CrO2 in P-3m1 by ML-PBEsol+SOC → electron-phonon resistivity at 300 K 58 μΩ·cm
Sc5Te4 in I4/m by ML-r2SCAN meta-GGA → electron-phonon resistivity at 300 K 119 μΩ·cm